- ScRh$_3$(110) grown on Ag(110): ML-r²SCAN+rVV10 (remark: this method failed a lab check) work of separation 3.1 J/m2
- (001) Pt$_5$Ga$_3$ surface (space group #47): ML-r2SCAN surface formation energy 1.2 J/m2
- LaZrZnIr$_2$ (space group #119): ML-r2SCAN plasma frequency 3.6 eV
- β-(Al$_x$Ga$_{1-x}$)$_2$O$_3$ (x = 0.375)–β-(In$_x$Ga$_{1-x}$)$_2$O$_3$ (x = 0.25) heterointerface, coherently strained to (010)-oriented β-Al$_{0.5}$Ga$_{1.5}$O$_3$: an ML model of a dielectric-dependent hybrid + spin-orbit coupling (remark: this method failed a lab check) valence-band offset (β-Al$_{0.75}$Ga$_{1.25}$O$_3$ minus β-In$_{0.5}$Ga$_{1.5}$O$_3$) -0.1 eV
- Rh$_5$Sn$_2$GeB$_2$ (space group #127): ML-r2SCAN plasma frequency 3.7 eV
- (100) ordered In$_{0.5}$Ga$_{2.5}$N$_2$ surface (space group #36): ML-r2SCAN surface formation energy 0.8 J/m2
- Au(001)/YVO$_4$(100) stack: ML-r²SCAN+rVV10 (remark: this method failed a lab check) work of separation 0.6 J/m2
- Ba$_4$Al$_6$O$_{13}$ (space group #5): ML-r2SCAN (remark: without LO-TO splitting) top zone-centre optical mode 898 cm-1
- AgScP$_2$S$_6$ (space group #163), hydrogen interstitial, in the growth that favours it most: ML-r²SCAN+rVV10 with HSE06 band edges (remark: further charges may be stable) formation energy ΔE$_f$ with the Fermi level at the center of the bandgap 1.6 eV
- amorphous 75.8WO$_3$·24.2In$_2$O$_3$: ML-r²SCAN+rVV10 (remark: a learned potential made the glass) E$_{form}$ -2.1 eV per atom
- Sr$_2$La$_2$Mg$_6$GaAg$_4$Sn$_4$ (space group #166): ML-r2SCAN plasma frequency 2.9 eV
- amorphous Ge$_{46}$Sb$_8$Te$_{46}$: ML-r²SCAN with HSE06's shift (remark: a learned potential made the glass; this method failed a lab check) estimated E$_g$ (Tauc) 0.3 eV